Surrogate-model predictions

When Ru4Si3(001) (Pnma) on a ScGe(010) (Cmcm) substrate is calculated with surrogate r2SCAN+rVV10, the interfacial work of separation is 3.4 J m⁻².